{"compound": "ZrSiOxNy glass (Zr:Si = 86:14, O:N = 59:41)", "method": "ML-r²SCAN+rVV10", "remark": "a learned potential made the glass", "mean bond length [Å]": 2.116}
{"compound": "CsKC4N6", "space_group": "C2/c, #15", "method": "ML-r²SCAN", "estimated least direct gap [eV]": 4.98}
{"compound": "Ca2CuAlO5", "space_group": "Ima2", "system": "at 300 K", "method": "ML-r²SCAN", "median lifetime (heat carriers) [ps]": 5.4}
{"compound": "Ca2LaAg5S6", "space_group": "C2/m", "system": "Ag vacancy", "method": "ML-r²SCAN with HSE06 band edges", "remark": "further charges may be stable", "transition level below conduction band (0/-1) [eV]": 2.17}
{"compound": "LuPt3Sn2", "space_group": "P6mm, #183", "method": "ML-r²SCAN", "density [g/cm³]": 14.0}
{"compound": "Sn0.09375Ge0.90625/ZnTe heterostructure, (001) orientation, at the in-plane lattice constant of GaSb", "method": "ML-HSE06 + spin-orbit coupling", "estimated first layer's gap [eV]": 0.090}
{"compound": "Ge/Si0.03125Ge0.96875 on In0.5Al0.5As(001)", "method": "ML-HSE06 + spin-orbit coupling", "estimated second layer's gap [eV]": 0.332}
{"compound": "AcYGa4N6", "space_group": "C222_1, #20", "method": "ML-r²SCAN", "electron polaron binding [meV]": 47}
{"compound": "V2CSe2", "space_group": "P-3m1, #164", "method": "ML-r²SCAN+rVV10", "density [g/cm³]": 5.97}
{"compound": "Ge30Se54Te16 glass", "method": "ML-r²SCAN+rVV10", "remark": "a learned potential made the glass", "mean bond length [Å]": 2.438}
{"compound": "Bi2Sn3Te6", "space_group": "C2/m, #12", "method": "ML-r²SCAN+rVV10 shifted to the HSE06 gap", "birefringence at long wavelengths": 0.41}
{"compound": "In0.5Al0.5As0.5625P0.4375/Al0.5In0.5As heterostructure, (110) orientation, at the in-plane lattice constant of InP", "method": "ML-HSE06 + spin-orbit coupling", "estimated second layer's gap [eV]": 1.42}